Predictions of a model fitted to DFT for known or invented materials (not first-principles results)

crystal	functional	remark	n-type Schottky barrier [eV]
Mg2Cu on β-Ga2O3(100)	ML-r²SCAN with HSE06 band edges	this method failed a lab check	0.06
CuGa2/4H-SiC(000-1)	ML-r²SCAN with HSE06 band edges	this method failed a lab check	2.20
Ta5Si3 on AlN(0001)	ML-r²SCAN with HSE06 band edges	this method failed a lab check	2.52
MgAg/InP(110)	ML-r²SCAN with HSE06 band edges	this method failed a lab check	0.26
TiAl/Ge(110)	ML-r²SCAN with HSE06 band edges	this method failed a lab check	0.45
Pt5Ga3/AlN(000-1)	ML-r²SCAN with HSE06 band edges	this method failed a lab check	2.98
ScRh on 3C-SiC(001)	ML-r²SCAN with HSE06 band edges	this method failed a lab check	0.45
TaGe2/N-terminated diamond(001)	ML-r²SCAN with HSE06 band edges	this method failed a lab check	3.24